Estimates from a network trained on simulations for materials that may not exist (not simulated directly):

Crystal  Space group  Functional  Result
AgGePd5  #123  ML-DFT (r2SCAN)  intraband plasma frequency 5.59 eV
Ca2Fe5Zn5  Pmmm  ML-DFT (r2SCAN)  intraband plasma frequency 3.95 eV
Hf3O26Ti7Zr14  #174  ML-r²SCAN, from the Fermi surface  directionally averaged Drude plasma energy 1.48 eV
La3Pd4Si16  #93  ML-DFT (r2SCAN)  intraband plasma frequency 2.59 eV
Ge2Mg9O6Ti4  #166  ML-DFT (r2SCAN)  intraband plasma frequency 2.11 eV
NbNi2Sn2Ti3  #156  ML-DFT (r2SCAN)  intraband plasma frequency 2.11 eV
Ba2Ga5Al3  P-4m2  ML-DFT (r2SCAN)  intraband plasma frequency 3.93 eV
CoH4Ru  #14  ML-DFT (r2SCAN)  intraband plasma frequency 2.07 eV
BaHgMg11  #12  ML-r²SCAN+rVV10  intraband plasma frequency 4.11 eV
V3Y  #140  ML-DFT (r2SCAN)  intraband plasma frequency 1.92 eV
AsNb2O  #2  ML-DFT (r2SCAN)  intraband plasma frequency 2.72 eV
InNSc3  #12  ML-DFT (r2SCAN)  intraband plasma frequency 2.24 eV
AgAs3Ba2Pt4  #115  ML-DFT (r2SCAN)  intraband plasma frequency 3.84 eV
Hf2Pd3Sc  #65  ML-DFT (r2SCAN)  intraband plasma frequency 5.06 eV
P2SSc3  #164  ML-DFT (r2SCAN)  intraband plasma frequency 4.19 eV
C3Ir4Y  #47  ML-DFT (r2SCAN)  intraband plasma frequency 4.26 eV
GaGeLaRh2  #107  ML-DFT (r2SCAN)  intraband plasma frequency 4.23 eV
ZrOsB2  Pnma  ML-DFT (r2SCAN)  intraband plasma frequency 2.12 eV
GaN2TiV2  #156  ML-DFT (r2SCAN)  intraband plasma frequency 2.70 eV
CaScHg6  R-3m  ML-DFT (r2SCAN)  intraband plasma frequency 5.02 eV
V5Mg3  Pbam  ML-DFT (r2SCAN)  intraband plasma frequency 2.01 eV
HgS4Tl8  #166  ML-r²SCAN+rVV10  intraband plasma frequency 1.08 eV
CuGa3Y3  #19  ML-DFT (r2SCAN)  intraband plasma frequency 2.04 eV
Bi5La8Te  #82  ML-r²SCAN+rVV10  intraband plasma frequency 1.56 eV